SrTaSbO6 (P-31c) by ML-r2SCAN shifted to the HSE06 gap → photon energy at which the direct absorption coefficient reaches 10 μm⁻¹ 5.66 eV
Pd3AuTe8 (C2/m) by ML-r2SCAN → real part of the relative permittivity at 633 nm -22.8
LaSnF7 (P2_1, No. 4) by ML-r2SCAN → total IR intensity 2613 km/mol
Mo2AuP (Pmm2) by ML-r2SCAN → imaginary dielectric function ε_2 (interband only) at 3 eV 20.7
SrSb2S4 (Cc, No. 9), at 300 K by ML-r2SCAN+rVV10 → percentage of lattice thermal conductivity from wave-like tunnelling 26.6
AgPtZn2 (Fm-3m, No. 225) by ML-r2SCAN → single-crystal elastic constant C12 148 GPa
Mg4Zn2Sn (R-3m, No. 166) by ML-r2SCAN → 400–700 nm absorption cross section per volume of a sphere in water in the small-particle limit 7.71 μm²/μm³
ZrMnGe (I4_1md, No. 109) by ML-r2SCAN → average acoustic velocity 3.59 km s⁻¹
AlVMoO6 (P42nm) by ML-r2SCAN+U and HSE06 → max. longitudinal piezo coefficient d 2.4 pC/N
CsRb2KO2 (Pnnm) by ML-r2SCAN+rVV10 shifted to the HSE06 gap → birefringence (λ = 589 nm) 0.046
Zn2Al3CrO8 (R-3m), at 300 K by ML-r2SCAN+U → lattice thermal conductivity κ_L 33.4 W m⁻¹ K⁻¹
Cd2Ni2H3PtF15 (P-3m1) by ML-r2SCAN+U shifted to the HSE06 gap → ν_d 50.5